# A fitted model's guesses

crystal	space group	case	theory	remark	(0/−) CTL above the VBM [eV]
Ge(SeO3)2	Pa-3	F at the O position (F_O)	ML-hybrid DFT (HSE06)	further charges may be stable	4.22
Ba3MgTa2O9	P-3m1	K on Ba's site	ML-r2SCAN with HSE06 band edges	further charges may be stable	0.71
YScO3	Ibca	Cl at the O position (Cl_O)	ML-hybrid DFT (HSE06)	further charges may be stable	5.16
Be4MgSi2N6	Fddd	antisite Si on the Mg sublattice (Si_Mg)	ML-hybrid DFT (HSE06)	further charges may be stable	4.51
GaS	P63/mmc	Se at the S position (Se_S)	ML-r2SCAN+rVV10 with HSE06 band edges	further charges may be stable	2.44
YSc2In3Se6	C2/m	Mg on Sc's site	ML-r2SCAN+rVV10 with HSE06 band edges	further charges may be stable	0.00
NaBaGaS3	Pnma	antisite Ga on the S sublattice (Ga_S)	ML-hybrid DFT (HSE06)	further charges may be stable	2.37
GaP	F-43m	Ni on Ga's site	ML-hybrid DFT (HSE06)	further charges may be stable	0.40